Compound	Space group	Case	Theory	Remark	Result
trigonal MoZn₃O₆	P31m, no. 157	oxygen self-interstitial	ML-HSE	further charges may be stable	transition level above valence band (0/-1) 2.0 eV
tetragonal Rh₂AgCo	P4/mmm, no. 123	-	ML-r²SCAN	-	plasma frequency 6.1 eV
Sr3(AsO4)2	P-3m1	-	ML-HSE	without LO-TO splitting	highest zone-center phonon 897 cm-1
BaSb2F12	P-1	(001) surface, from the bulk band edges	ML-r²SCAN	-	ionization potential 11.0 eV
orthorhombic IrRhO₄(010) slab	Cmmm, no. 65	-	ML-r²SCAN	-	work function 6.3 eV
a-Ge₄₀Si₂₂Te₁₄Se₂₄ (at.%)	-	-	ML-HSE	a learned potential made the glass	predicted gap without tail states 1.6 eV
orthorhombic CuTe (001)/cubic CdO (100) contact, lattice match 2	-	-	ML-r2SCAN+rVV10 with HSE06 band edges	this method failed a lab check	electron barrier 0.0 eV
trigonal Ni₆Nb₁₀Sr₅Ba₉O₄₅	P3̄m1, no. 164	-	ML-HSE	-	predicted band gap 4.2 eV
amorphous Sb50In23Si19Zn8 oxide	-	-	ML-r2SCAN+rVV10	a learned potential made the glass	formation energy -1.8 eV/atom
NbC (100)–1L SnS₂ interface	-	-	ML-r2SCAN+rVV10 with HSE06 band edges	this method failed a lab check	electron barrier 0.1 eV
MgB₉C (101̄1) (R3̄m) covered by orthorhombic TaVO₅ (101)	-	-	ML-r2SCAN+rVV10 with HSE06 band edges	-	valence offset (film less substrate) -2.7 eV
monoclinic PuY₂K₂S₆	C2/m, no. 12	-	ML-HSE	-	predicted band gap 2.1 eV
monoclinic AlBa₂LiO₄	P2₁/m, no. 11	-	ML-HSE	-	predicted band gap 5.2 eV
a-Ge₇Si₅₀Se₄₃ (at.%)	-	-	ML-r2SCAN+rVV10	a learned potential made the glass	density 3.4 g/cm³
monoclinic Ge₂As₂H₇	P2₁/c, no. 14	-	ML-r²SCAN	-	predicted band gap 3.1 eV
GaAs0.875P0.125/GaAs0.4375Sb0.5625 on AlSb(001)	-	-	ML-HSE06+SOC	this method failed a lab check	hole barrier from the first layer into the second -0.1 eV